{"compound": "In3AlAs4", "space_group": "I-42m", "system": "(102) surface", "method": "ML-RPBE", "adsorption energy of H by RPBE [eV]": 0.6}